Estimates for ideal, clean interfaces

the Ir(001)/molybdenum disilicide-type MoSi2(101) interface was studied in estimated r2SCAN+rVV10 (remark: this method has passed no lab check, and failed one on pairs that react), where its work of separation equals 5.07 J/m².
a γ′-Cu3Al(021)/bcc Cr(111) stack was studied in estimated r2SCAN+rVV10, where its work of separation equals 3.25 J/m².
a cubic YIr2(111)/orthorhombic Pd3S(001) stack was studied in estimated r2SCAN+rVV10, where its work of separation equals 3.57 J/m².
a 1T-PtTe2(0001)/anti-Ruddlesden–Popper Ca4Bi2O(001) stack was studied in estimated r2SCAN+rVV10 (remark: this method failed a lab check: work of separation), where its work of separation equals 0.54 J/m².
Within estimated r2SCAN+rVV10, Fe(110) on LaAlO3(10−10) (rhombohedral perovskite structure) (remark: this method failed a lab check: a work of adhesion's change between two substrates) is found to have a work of separation of 1.27 J/m².
Within estimated r2SCAN+rVV10, a cubic ScAl3(110)/β-PbF2(110) stack (remark: this method failed a lab check: work of separation) is found to have a work of separation of 1.65 J/m².
a monoclinic Ni3Sn4(001)/tetragonal PbTiO3(210) stack was studied in estimated r2SCAN+rVV10 (remark: this method failed a lab check: work of separation), where its work of separation equals 1.12 J/m².
Fm-3m LaH2(110) on Fm-3m Na2Se(110) was studied in estimated r2SCAN+rVV10 (remark: this method failed a lab check: work of separation), where its work of separation equals 0.65 J/m².